ordered Hg₂GeTe₁.₅S₂.₅ in Pmm2, No. 25, neutral Va_Hg defect, Hg-rich by ML-r²SCAN+rVV10 => defect formation energy 1.1 eV
Ba₂Ag₆Mg₁₃ in C2/m, No. 12, neutral Va_Mg defect, Mg-rich by ML-DFT-r2SCAN => defect formation energy 0.8 eV
BaNa₃Zr₃Cu₂F₂₁ in Pnma, No. 62, neutral Va_F defect, F-rich by ML-DFT-r2SCAN => defect formation energy 3.9 eV
Y8CuSe4S3 in R-3m, neutral Y vacancy, Y-rich by ML-DFT-r2SCAN => defect formation energy 1.6 eV
thorium mononitride in Fm-3m, No. 225, neutral Va_Th defect, Th-rich by ML-DFT-r2SCAN => defect formation energy 2.5 eV
Hf₅C₄ in R-3m, No. 166, neutral Va_Hf defect, Hf-rich by ML-DFT-r2SCAN => defect formation energy 5.2 eV
Li₃CeSe₃ in P-31m, No. 162, neutral Va_Li defect, Li-rich by ML-r²SCAN+rVV10 => defect formation energy 1.7 eV
Rb₁₂BaSc₁₃SbS₂₅ in R3, No. 146, neutral Va_S defect, S-rich by ML-DFT-r2SCAN => defect formation energy 4.8 eV
TaNbO₅ in C2, No. 5, neutral Va_O defect, O-rich by ML-DFT-HSE06 => defect formation energy 4.9 eV
Rb2IrN2 in P63/mmc, neutral N vacancy, N-rich by ML-DFT-r2SCAN => defect formation energy 1.6 eV
LiY₆Al₃S₁₄ in P3, No. 143, neutral Va_Li defect, Li-rich by ML-DFT-r2SCAN => defect formation energy 3.5 eV
Sr₂LaAl₃Si₂S₁₂ in I4₁/acd, No. 142, neutral Va_S defect, S-rich by ML-r²SCAN+rVV10 => defect formation energy 3.0 eV
magnesium fluoride in P4₂/mnm, No. 136, neutral Va_Mg defect, Mg-rich by ML-DFT-r2SCAN => defect formation energy 14.2 eV
ordered BeTe₀.₅Se₀.₅ in Pmn2₁, No. 31, neutral Va_Se defect, Se-rich by ML-DFT-r2SCAN => defect formation energy 5.0 eV
LuMo6Se8 in R-3, neutral Lu vacancy, Lu-rich by ML-DFT-r2SCAN => defect formation energy 4.1 eV
KPdSe in P2₁/c, No. 14, neutral Va_K defect, K-rich by ML-r²SCAN+rVV10 => defect formation energy 2.5 eV
YZn₆SiSe₁₀ in Cm, No. 8, neutral Va_Zn defect, Zn-rich by ML-r²SCAN+rVV10 => defect formation energy 2.1 eV
TiCo₆Ga in Fm-3m, No. 225, neutral Va_Ga defect, Ga-rich by ML-DFT-r2SCAN => defect formation energy 2.3 eV
Hf₆Ta₄Fe₃O₂₅ in Cmcm, No. 63, neutral Va_O defect, O-rich by ML-r²SCAN+U => defect formation energy 6.2 eV
NaScSi2O6 in P21/c, neutral O vacancy, O-rich by ML-r²SCAN+U => defect formation energy 6.1 eV
KAgSn₃ in I4mm, No. 107, neutral Va_Sn defect, Sn-rich by ML-r²SCAN+rVV10 => defect formation energy 0.7 eV
Cu₂ZnGeTeS₃ in Cm, No. 8, neutral Va_Te defect, Te-rich by ML-DFT-r2SCAN => defect formation energy 1.6 eV
Rh4Ge5 in P-4c2, neutral Ge vacancy, Ge-rich by ML-DFT-r2SCAN => defect formation energy 1.6 eV
BaNi₂(PO₄)₂ in R-3, No. 148, neutral Va_O defect, O-rich by ML-DFT-r2SCAN => defect formation energy 4.7 eV